Compound  Symmetry  System  Functional  Remark  (1+/0) defect level above the top of the valence band [eV]
AuCd$_{2}$InS$_{4}$  #31  Sn dopant on an In site  ML-HSE  further charges may be stable  1.4
In2AsP  I-42d  Bi on As's site  ML-r²SCAN+rVV10 with HSE06 band edges  further charges may be stable  0.1
ScTaO4  Cmcm  Ta on Sc's site  ML-r²SCAN with HSE06 band edges  further charges may be stable  4.6
MnN$_{4}$H$_{8}$Cl$_{2}$  #12  missing Cl atom  ML-HSE  further charges may be stable  3.3
ordered Ba$_{1.5}$Sr$_{1.5}$SbN  #194  C dopant on a N site  ML-HSE  further charges may be stable  0.4
AgScSe$_{2}$  #164  Fe dopant on a Sc site  ML-DD-RSH-CAM  further charges may be stable  0.0
V$_{2}$W$_{2}$O$_{11}$  #62  missing O atom  ML-DD-RSH-CAM  further charges may be stable  3.7
CaTh(AsO$_{4}$)$_{2}$  #82  Th on the As site  ML-r²SCAN with HSE06 band edges  further charges may be stable  1.4
PtGeSe  #29  F dopant on a Se site  ML-r²SCAN with HSE06 band edges  further charges may be stable  0.8
ordered In$_{0.25}$Al$_{0.75}$P  #215  missing P atom  ML-DD-RSH-CAM  further charges may be stable  1.7
ZnRe$_{2}$N$_{4}$  #58  missing N atom  ML-r²SCAN with HSE06 band edges  further charges may be stable  0.4
cubic KY$_{3}$F$_{10}$  -  Zr dopant on an Y site  ML-r²SCAN with HSE06 band edges  further charges may be stable  7.3
Mg$_{6}$Se$_{5}$S  #12  Al dopant on a Mg site  ML-r²SCAN with HSE06 band edges  further charges may be stable  2.6
Ag$_{2}$HgGeSe$_{2}$S$_{2}$  #7  Zr dopant on a Ge site  ML-r²SCAN with HSE06 band edges  further charges may be stable  0.1
ordered Mg$_{0.5}$Cd$_{0.5}$SnAs$_{2}$  #82  H interstitial  ML-r²SCAN+rVV10 with HSE06 band edges  further charges may be stable  0.8
MnZnAsO$_{4}$  #63  missing O atom  ML-DD-RSH-CAM  further charges may be stable  1.9